These notes report only estimates from a machine-learned model of what the named methods would give, not calculations or measurements. Some random noise has been added.

Evaluating the best-site segregation energy (interface minus semiconductor interior) for the Ta interstitial at the Si(001) face beneath a layer of amorphous Ta0.6Si0.4O2.3 (remark: an idealized interface; a learned potential made the glass) with estimated r2SCAN gives about 0.5 eV.
Estimated r2SCAN predicts the segregation energy (best interface site versus semiconductor bulk, negative values favour pile-up) for As substituting for Si at an interface site in the Ni5Ga3/Si(111) stack (remark: an idealized interface) to be about -0.31 eV.
The value we adopt for the estimated r2SCAN interface segregation energy (referenced to the dopant inside the semiconductor, negative if the best interface site attracts it) of a single Sn atom replacing Si placed at the ZrCr2-on-Si(001) interface (remark: an idealized interface) is 0.1 eV.
Evaluating the dopant segregation energy (best interface site relative to the semiconductor interior, negative if the interface is preferred) for the C-on-Si substitution at the boundary between Si(111) and a film of PdGa (remark: an idealized interface) with estimated r2SCAN gives 0.0 eV.
The short answer is that the estimated r2SCAN dopant segregation energy for an interstitial H atom sitting between the amorphous Hf0.5Zr0.5O1.45N0.36 film and the Si(001) surface (remark: an idealized interface; a learned potential made the glass) is -1.2 eV.
